Every entry in this file is a machine-learned estimate of what the listed functional would return, not a calculated or measured result. Some random noise has been added.

For reference, the ML-estimated r²SCAN+rVV10 work of separation (relaxed, with the impurity staying on whichever surface gives the lower energy) for a layer of chromium(110) on a substrate of scheelite-type lead tungstate (101) with 1.0e15 atoms/cm² of O sandwiched between them (remark: this method failed a lab check: a work of adhesion's change between two substrates) is 0.44 J m-2.
The ML-estimated r2SCAN meta-GGA data give the segregation energy (dopant energy at the best interface site minus that inside the semiconductor) for the P-on-Si substitution at the interface between lanthanum monogermanide (relaxed from COD 7222537) and silicon(100) (remark: an idealized interface) as -2.3 eV.
For Zn at a site normally held by Si at the interface of hafnium digermanide (C49) on silicon(100) (remark: an idealized interface), ML-estimated r2SCAN meta-GGA gives the energy of segregation (dopant at the optimal interface site minus dopant in the semiconductor) as about -1.71 eV.
ML-estimated r²SCAN+rVV10 puts the work of separation (relaxed separated slabs minus the joined interface, per unit area, with the impurity on its preferred side) for the palladium(001)/ζ-Fe2N-type ditungsten carbide (111) interface after the addition of O at an areal density of 8.2 nm^-2 (remark: this method has passed no lab check, and failed one on pairs that react) at about 1.53 J m-2.
Result for the Li interstitial located at the silicon(110)/CaGe (CrB type) boundary (remark: an idealized interface), ML-estimated r2SCAN meta-GGA level, interfacial dopant segregation energy: -0.39 eV.
Going by ML-estimated HSE06 hybrid DFT, the binding energy Eb (energy released on pairing) for neutral defects for the (Ga(Ge)–Ta(Si)) defect complex in zincblende SiGe (modeled as an ordered alloy) should be about 0.84 eV.
We consider Si-terminated FeSi-type cobalt monosilicide (111) covered first with 1.1e15 N atoms per square centimetre and then with gold(001) (remark: not checked against measurements), for which the ML-estimated r2SCAN meta-GGA relaxed interfacial work of separation is 0.44 J m-2.
Within the ML-estimated HSE06 hybrid DFT approximation, the binding energy (cost of moving the two defects far apart, all species neutral) for a defect pair in single-layer tungsten diselenide with an extra H atom on the monolayer next to one Na atom adsorbed on the sheet takes the value 0.9 eV.
We consider titanium nitride (001) deposited over 2.1e14 atoms/cm² of H on hafnium oxide (111) (baddeleyite type) (remark: this method failed a lab check: a work of adhesion's change between two substrates), for which the ML-estimated r²SCAN+rVV10 impurity-modified work of separation is 0.8 J m-2.
